Output of a DFT surrogate for materials that may not exist (not first-principles results):

We ran ML-r2SCAN+rVV10 on AuNaI₆ [P1̄] and found that its predicted Eg (with SOC) is 0.7 eV. We ran ML-r2SCAN+U on SnMn₃O₈ [R3̄m] and found that its separation between the lowest conduction band and the next one of the same spin is 0.1 eV. We ran ML-r2SCAN on CuGePAu₂ [R3̄m] and found that its minimum unscreened plasma energy over polarizations is 5.1 eV. When Mn₂AsH [I4̄2d] is calculated with ML-r2SCAN, the maximum local magnetic moment is 4 μB. We ran ML-r2SCAN on Ir₆Nb₂Mn₁₂ScZr₃ [P4/mmm] and found that its sound velocity vT (shear mode) is 2.7 km/s. When the (201) surface plane of FeBa₄SbO₈ [Cmmm] is calculated with ML-r2SCAN+U, the predicted Eg,surf is 1.9 eV. We ran ML-r2SCAN + spin-orbit coupling on La9Tb6Cr5Ga5S35 [Cm] and found that its spin-splitting parameter α of the valence band is 0.067 eV Å. When Pt₃Ni₄W [C2/m] is calculated with ML-r2SCAN, the cohesive energy is 5.6 eV per atom.